## YNi4Pt [C2/m, no. 12]
ML-r2SCAN meta-GGA results
interband ε2 (0.75 eV): 64